{"formula": "Cd3In2Te9", "sg": "P21", "case": "(101) surface", "xc": "ML-r2SCAN+rVV10", "ionisation energy [eV]": 5.2}